AuCuSb₂ [P3̄m1, trigonal] by ML-DFT (r2SCAN) => compression modulus 89 GPa
Rb4HfMoI4Br4O4 [P-1] by ML-r2SCAN+rVV10 => hole effective mass 1.5 m₀